ML estimates:

* Zr3Si2GePd3 in Pnma: ML-r2SCAN meta-GGA predicted energy gap 0.00 eV
* NbVMoRu in F-43m: ML-r2SCAN meta-GGA predicted energy gap 0.00 eV
* KPtIn in F-43m: ML-r2SCAN+rVV10 predicted energy gap 0.00 eV
* Tm3InGaCu3Ni3 in Pmm2: ML-r2SCAN meta-GGA (remark: 4f levels left out) predicted energy gap 0.00 eV